Properties predicted by machine learning for materials that may not exist (not calculations).

Crystal & Symmetry & Method & Estimated onset energy in excess of the band gap Eg [eV] \\
\hline
Na₃Sc₃ZrS₈ & #71 & ML-r2SCAN shifted to the HSE06 gap & 0.365 \\
NASICON-type CsZr₂(PO₄)₃ & - & ML-r2SCAN shifted to the HSE06 gap & 0.125 \\
Ba₂Cu(HSeO₃)₂(SeO₃)₂ & #4 & ML-r2SCAN shifted to the HSE06 gap & 0.070 \\
K₈V₂PbO₁₉ & #121 & ML-r2SCAN shifted to the HSE06 gap & 0.141 \\
Mg₃B₂Si₄O₁₄ & #4 & ML-r2SCAN shifted to the HSE06 gap & 0.793 \\
C₁₁H₈FV₃O & #2 & ML-r2SCAN+rVV10 shifted to the HSE06 gap & 0.047 \\
NaNpO₄ & #65 & ML-r2SCAN shifted to the HSE06 gap+SOC & 0.236 \\
Ca₈P₄OF₂ & #139 & ML-r2SCAN+rVV10 shifted to the HSE06 gap & 0.145 \\
Hg₃S₂I₂ & #15 & ML-r2SCAN+rVV10 shifted to the HSE06 gap & 0.183 \\
KU(PO₄)₂ & #148 & ML-r2SCAN+U shifted to the HSE06 gap & 0.254 \\
Ba₃Hf₂Zr₄Cu₆O₂₁ & #62 & ML-r2SCAN shifted to the HSE06 gap & 0.181 \\
C₄H₈CdBr₂N₈ & #14 & ML-r2SCAN+rVV10 shifted to the HSE06 gap & 0.269 \\
NaAlOS & #26 & ML-r2SCAN shifted to the HSE06 gap & 0.355 \\
Cs₄InBr₅ & #79 & ML-r2SCAN+rVV10 shifted to the HSE06 gap & 0.021 \\
CaCr(UO4)2 & C2/m & ML-r2SCAN+U shifted to the HSE06 gap & 0.117 \\
Ba₂RaY₂O₆ & #139 & ML-r2SCAN shifted to the HSE06 gap & 0.658 \\